# Output of a DFT surrogate (not first-principles results)

formula	symmetry	functional	lowest-energy plasmon [eV]
As1 Ba2 Bi2 Pd2	I4/mmm	ML-r²SCAN+rVV10	10.5
C3 Nb2 Ti1	C2/m	ML-r²SCAN	19.5
Cu1 Ga3 Rh5 V3	C2	ML-r²SCAN	15.7
Mg2Au3Al4	C2/m	ML-r²SCAN	14.1
Ag1 Ba2 Nb1	R3m	ML-r²SCAN	7.6
Ga5 Sn1	I4/mcm	ML-r²SCAN	13.6
La2Ni5Au5	Pmmm	ML-r²SCAN	11.3
HfCd2	Cmmm	ML-r²SCAN	11.7
Ca1 Ga2 Mg6	P4/mmm	ML-r²SCAN	11.6
HfTiPd4In2	P-6m2	ML-r²SCAN	11.9
La4Mg7Al6Sn2Pd4	R-3m	ML-r²SCAN	12.6
Eu1 Pd1 Pt2 Si2	P$\bar{3}$m1	ML-r²SCAN	16.9
O1 Rh1 Sb1	P4/nmm	ML-r²SCAN	15.9
Rh4 Ru4 Sc3 V4 Y1	Pmc2$_1$	ML-r²SCAN	10.8
YAl	Pm-3m	ML-r²SCAN	13.4
Ca2Y4AgAu3	P-4m2	ML-r²SCAN	11.0
C2 Hf4 In1 S1	P$\bar{6}$m2	ML-r²SCAN	18.9
Cu3 Ni1	P6$_3$/mmc	ML-r²SCAN	9.9
As2 Ni3 Si1	P6$_3$/mmc	ML-r²SCAN	20.3
La3Ag4Au4	Immm	ML-r²SCAN	10.3
HfTi2Sb16Te22	P21/c	ML-r²SCAN	15.8
Au1 In8 Li2 Pd9 Pt3	Amm2	ML-r²SCAN	11.7
Sc3CuAl3Sn2	P-62m	ML-r²SCAN	14.8
As2 Ni10 Sn3 Zr5	Pm$\bar{3}$m	ML-r²SCAN	16.2
Ru2 Sc1	P$\bar{6}$m2	ML-r²SCAN	9.9
Ca3 Ge5 Pt10 Y2	P6$_3$/mmc	ML-r²SCAN	14.0
Ga3 Gd3 Os4 Rh2 Y3	Imm2	ML-r²SCAN	14.7
Ca1 Cu1 Ge3	I4mm	ML-r²SCAN	14.8
Ag3 Au3 Ba6 Ni3 Y1	C222	ML-r²SCAN	8.1
Bi1 Sb1 Zr2	I4$_1$/amd	ML-r²SCAN+rVV10	16.7
titanium monoselenide	P6$_3$/mmc	ML-r²SCAN+rVV10	19.9
Nb2 O1 Rh1	R$\bar{3}$m	ML-r²SCAN	12.4